Estimates for ideal, clean interfaces

- Ru(0001)/Co-ended FeSi-type CoSi(111) stack: ML-r²SCAN+rVV10 (remark: this method has passed no lab check, and failed one on pairs that react) W_sep 4.3 J/m²
- rhombohedral KErTe2(10-11) with a hexagonal ScB2(11-20) overlayer: ML-r²SCAN+rVV10 (remark: this method failed a lab check: work of separation) W_sep 1.1 J/m²
- P63mc BeO(10-10) on C2/c BiVO4(11-1): ML-r²SCAN+rVV10 W_sep 0.7 J/m²
- P6/mmm LaGa2(10-11) on P63/mmc Zr3Al3C5(0001): ML-r²SCAN+rVV10 W_sep 2.1 J/m²
- hcp Os(10-11) with a cubic TiRu(110) overlayer: ML-r²SCAN+rVV10 W_sep 5.7 J/m²
- P63/mmc AgCoO2(0001) on Fm-3m CaO(100): ML-r²SCAN+rVV10 W_sep 1.2 J/m²
- Ir(001) on HfSiO4(101) (zircon structure): ML-r²SCAN+rVV10 (remark: this method failed a lab check: a work of adhesion's change between two substrates) W_sep 1.8 J/m²
- cubic RbBr(100) with an orthorhombic Hf3AlN(010) overlayer: ML-r²SCAN+rVV10 (remark: this method failed a lab check: work of separation) W_sep 0.5 J/m²
- hexagonal MoS2(0001) with a layered antiperovskite Na4OI2(001) overlayer: ML-r²SCAN+rVV10 W_sep 0.2 J/m²
- orthorhombic PtGe(101) with a fcc Ac(110) overlayer: ML-r²SCAN+rVV10 W_sep 2.7 J/m²
- sodalite-type Ca4Al6O13(100) with an α-MoB(001) overlayer: ML-r²SCAN+rVV10 (remark: this method failed a lab check: work of separation) W_sep 1.1 J/m²
- rhombohedral KNdS2(0001) with a tetragonal Ba2Nb5O9(001) overlayer: ML-r²SCAN+rVV10 (remark: this method failed a lab check: work of separation) W_sep 0.6 J/m²
- cubic K2SiF6(111) with an orthorhombic InI(010) overlayer: ML-r²SCAN+rVV10 W_sep 0.2 J/m²
- spinel ZnCr2O4(110) with a fcc Al(100) overlayer: ML-r²SCAN+rVV10 (remark: this method failed a lab check: work of separation) W_sep 2.3 J/m²
- C49 ZrSi2(001) with a body-centered tetragonal In(001) overlayer: ML-r²SCAN+rVV10 W_sep 1.5 J/m²
- hexagonal Pt2Ge(10-10) with a tetragonal CuAl2(101) overlayer: ML-r²SCAN+rVV10 W_sep 3.5 J/m²
- cubic SrCl2(111) with a cubic Si(111) overlayer: ML-r²SCAN+rVV10 W_sep 0.7 J/m²
- R-3m HgIn(01-12) on I-42d AgInS2(101): ML-r²SCAN+rVV10 (remark: this method failed a lab check: work of separation) W_sep 0.8 J/m²
- Li(110) on Hf-ended SrHfO3(010) (orthorhombic perovskite structure): ML-r²SCAN+rVV10 (remark: this method failed a lab check: a work of adhesion's change between two substrates) W_sep 1.1 J/m²
- Td-WTe2(001) with a rhombohedral Y2C(0001) overlayer: ML-r²SCAN+rVV10 W_sep 2.1 J/m²
- orthorhombic SrCaSn(100) with a C15 ZrW2(111) overlayer: ML-r²SCAN+rVV10 (remark: this method failed a lab check: work of separation) W_sep 2.2 J/m²
- rhombohedral B(10-11) with a cubic SrMg(111) overlayer: ML-r²SCAN+rVV10 (remark: this method failed a lab check: work of separation) W_sep 2.8 J/m²
- cubic HfO2(111) with a hexagonal LaGa2(0001) overlayer: ML-r²SCAN+rVV10 (remark: this method failed a lab check: work of separation) W_sep 1.4 J/m²
- Al(001) on YSi(111) (CrB structure): ML-r²SCAN+rVV10 (remark: this method has passed no lab check, and failed one on pairs that react) W_sep 1.9 J/m²